| compound | theory | remark | static dielectric constant |
|---|---|---|---|
| amorphous Ge29Ga12S37Ta22 | ML-DFT (r2SCAN) | a learned potential made the glass | 18.5 |
| amorphous Al0.58Si0.42O0.785N0.617 | ML-DFT (r2SCAN) | a learned potential made the glass | 8.4 |
| amorphous As44Se56 | ML-DFT (r2SCAN) | a learned potential made the glass | 11.3 |
| amorphous Hf0.8Mg0.13Zr0.07O1.034N0.557 | ML-DFT (r2SCAN) | a learned potential made the glass | 22.7 |
| amorphous La44Y31N25 oxynitride with 23% N | ML-DFT (r2SCAN) | a learned potential made the glass | 22.6 |
| amorphous 46.9BaO–41.3ZrO2–11.7Sc2O3 (mol%) | ML-DFT (r2SCAN) | a learned potential made the glass | 17.4 |
| amorphous 62.2HfO2–26.7ZrO2–7.8Ta2O5–3.3Al2O3 (mol%) | ML-DFT (r2SCAN) | a learned potential made the glass | 19.8 |
| amorphous 39ZnO–38GeO2–23WO3 (mol%) | ML-DFT (r2SCAN) | a learned potential made the glass | 9.8 |
| amorphous Zn50N31H19 (2.378 g/cc) | ML-DFT (r2SCAN) | a learned potential made the glass | 13.7 |
| amorphous 86.9Al2O3–13.1ZrO2 (mol%) | ML-DFT (r2SCAN) | a learned potential made the glass | 9.5 |
| amorphous Ge28Sb19Se53 | ML-DFT (r2SCAN) | a learned potential made the glass | 20.6 |
| amorphous 30.7Ta2O5–39.2ZrO2–30.1PbO (mol%) | ML-DFT (r2SCAN) | a learned potential made the glass | 21.1 |